Estimates for ideal, clean interfaces

Within ML-predicted r²SCAN+rVV10, Fd-3m LaRu2(111) on Fm-3m MgSe(100) (remark: this method failed a lab check: work of separation) is found to have a work of separation (WoS) of 1.2 J/m². a NdCd (110)/Cu (111) stack was studied in ML-predicted r²SCAN+rVV10, where its work of separation (WoS) equals 2.5 J/m². Sn(100) on Ta-ended Ta2N(10−11) (ε-Fe2N structure) was studied in ML-predicted r²SCAN+rVV10 (remark: this method has passed no lab check, and failed one on pairs that react), where its interfacial cleavage energy equals 3.2 J/m². Within ML-predicted r²SCAN+rVV10, a ThIr5 (0001)/V3S (101) stack is found to have a work of separation (WoS) of 5.1 J/m². P63/mmc Pt2Si3(0001) on P-3m1 PtSe2(0001) was studied in ML-predicted r²SCAN+rVV10, where its work of separation (WoS) equals 1.5 J/m². Within ML-predicted r²SCAN+rVV10, a NbO (100)/CuAl2 (211) stack is found to have a work of separation (WoS) of 3.2 J/m². an Ag (100)/Cu2ZnSiTe4 (001) stack was studied in ML-predicted r²SCAN+rVV10 (remark: this method failed a lab check: work of separation), where its work of separation (WoS) equals 1 J/m². a Nb6C5 (110)/InP (110) stack was studied in ML-predicted r²SCAN+rVV10 (remark: this method failed a lab check: work of separation), where its work of separation (WoS) equals 2 J/m². a MnPd (101)/Pt3Si (10-1) stack was studied in ML-predicted r²SCAN+rVV10, where its work of separation (WoS) equals 3.4 J/m². Within ML-predicted r²SCAN+rVV10, a Fe3O4 (100)/ZnAl2O4 (100) stack (remark: this method failed a lab check: work of separation) is found to have a work of separation (WoS) of 2.3 J/m². a NbSi2 (10-10)/LaPt2 (110) stack was studied in ML-predicted r²SCAN+rVV10, where its work of separation (WoS) equals 3.4 J/m². a CuInO2 (01-12)/DyNiSb (100) stack was studied in ML-predicted r²SCAN+rVV10, where its work of separation (WoS) equals 2 J/m². Pm-3m ScRh3(111) on Fd-3m YPt2(111) was studied in ML-predicted r²SCAN+rVV10, where its work of separation (WoS) equals 3.9 J/m². Within ML-predicted r²SCAN+rVV10, a ZrSi2 (010)/cubic C (100) stack (remark: this method failed a lab check: work of separation) is found to have a work of separation (WoS) of 5.1 J/m². P63/mmc Ti2AlN(0001) on P-3m1 SnSe2(0001) was studied in ML-predicted r²SCAN+rVV10 (remark: this method failed a lab check: work of separation), where its work of separation (WoS) equals 4 J/m². Within ML-predicted r²SCAN+rVV10, a Zr2Se (010)/Ir (111) stack is found to have a work of separation (WoS) of 4.6 J/m². Pm-3n V3Sn(110) on Fm-3m LaH2(111) was studied in ML-predicted r²SCAN+rVV10, where its work of separation (WoS) equals 2.4 J/m². Fd-3m LaRu2(111) on Fm-3m Rh(110) was studied in ML-predicted r²SCAN+rVV10, where its work of separation (WoS) equals 3.7 J/m². Within ML-predicted r²SCAN+rVV10, a Cu2SnTe3 (010)/TiAlN2 (001) [rock salt (100)] stack is found to have a work of separation (WoS) of 1.1 J/m². Within ML-predicted r²SCAN+rVV10, a NbAs (001)/FeAl6 (111) stack is found to have a work of separation (WoS) of 3.9 J/m². a Ta2C (01-11)/AgAlTe2 (103) stack was studied in ML-predicted r²SCAN+rVV10 (remark: this method failed a lab check: work of separation), where its work of separation (WoS) equals 1.8 J/m². Within ML-predicted r²SCAN+rVV10, a Nb5Te4 (100)/GdAlO3 (001) stack (remark: this method failed a lab check: work of separation) is found to have a work of separation (WoS) of 0.6 J/m². Within ML-predicted r²SCAN+rVV10, a Tc (10-11)/Ta3N5 (001) stack (remark: this method failed a lab check: work of separation) is found to have a work of separation (WoS) of 3.6 J/m². a NdTe (100)/GaS (0001) stack was studied in ML-predicted r²SCAN+rVV10 (remark: this method failed a lab check: work of separation), where its work of separation (WoS) equals 0.4 J/m².